Estimates, from a fitted model

Columns: ML-estimated volume per atom [Å³]; ML-estimated polycrystalline bulk modulus [GPa]; ML-estimated θ_D [K]; ML-estimated highest phonon frequency [wavenumbers]
AlNaCO3F2 10.6 62 546 1584
ZnCs2S2 (P21/c) 33 21 163 330
Al3Sb4Ba3 33 35 206 353
PTl 26 55 201 297
Si3H9PdSClO 14.1 12 230 2442
GaSi3H12N 12.3 10 279 2501
Ru2TbCa3O9 (P63/mmc) 12.4 140 452 736
CuPrEuSe3 25 49 220 192